Q: What does ML-r2SCAN+rVV10 give for amorphous Si<sub>0.72</sub>Zr<sub>0.2</sub>Sr<sub>0.05</sub>Al<sub>0.03</sub>O<sub>1.94</sub> (remark: a learned potential made the glass)?
A: The formation energy is -3.1 eV/atom.

Q: What does ML-r2SCAN give for W<sub>0.64</sub>Hf<sub>0.18</sub>Ni<sub>0.18</sub> glass (remark: a learned potential made the glass)?
A: The formation energy is 0.2 eV/atom.

Q: What does ML-r2SCAN+rVV10 give for amorphous In<sub>0.4</sub>Al<sub>0.35</sub>La<sub>0.13</sub>W<sub>0.12</sub>O<sub>1.68</sub> (remark: a learned potential made the glass)?
A: The formation energy is -2.6 eV/atom.

Task: estimate the ML-r2SCAN result for amorphous Ge55Zn22Al23 (remark: a learned potential made the glass).
Answer: formation energy 0.1 eV/atom